| Crystal | Symmetry | System | Method | Ionization energy [eV] |
|---|---|---|---|---|
| In2Sr3O6 | I4/mmm, No. 139 | (001) surface | ML-DFT (r2SCAN) | 4.59 |
| BaB4C2N2 | Cmce, No. 64 | (311) surface | ML-r2SCAN+rVV10 | 3.54 |